# Learned estimates of DFT results for materials that may not exist

1. MoCuF6 in R-3, #148: ML-r²SCAN+U shifted to the HSE06 gap energy at which direct absorption first reaches 1 per micrometre 1.5 eV
2. Li4KCsSb2 in Pmm2, #25: ML-r²SCAN+rVV10 shifted to the HSE06 gap energy at which direct absorption first reaches 1 per micrometre 1.8 eV
3. C8H8ClNO6 in P-1, #2: ML-r²SCAN+rVV10 shifted to the HSE06 gap energy at which direct absorption first reaches 1 per micrometre 4.1 eV
4. GaIn2RbF6 in R-3, #148: ML-r²SCAN shifted to the HSE06 gap energy at which direct absorption first reaches 1 per micrometre 4.2 eV
5. N18H16 in P21/c, #14: ML-r²SCAN+rVV10 shifted to the HSE06 gap energy at which direct absorption first reaches 1 per micrometre 6.4 eV
6. PuCuCl6 in R-3, #148: ML-r²SCAN+rVV10 shifted to the HSE06 gap energy at which direct absorption first reaches 1 per micrometre 2.1 eV
7. GaHgAsBr2 in Fddd, #70: ML-r²SCAN+rVV10 shifted to the HSE06 gap energy at which direct absorption first reaches 1 per micrometre 2.5 eV
8. TiCu2S2O2 in P-1: ML-r²SCAN shifted to the HSE06 gap energy at which direct absorption first reaches 1 per micrometre 1.1 eV